Rough figures, taken from calculations and perturbed at random

{"compound": "quartz (SiO₂)", "space_group": "#154", "system": "Zr atom occupying a Si lattice site paired with a Mg atom occupying a Si lattice site", "method": "approximate HSE06 hybrid DFT", "remark": "Mg_Si–Zr_Si(0) has rearranged away from the named sites; the host may rearrange around Mg_Si–Zr_Si(0)", "transition level above valence band (0/-2) [eV]": 3.77}
{"compound": "zinc-blende BN", "system": "Sn hopping between interstitial positions, +2 charge state", "method": "approximate HSE06 hybrid DFT", "migration barrier (in all three dimensions) [eV]": 6.67}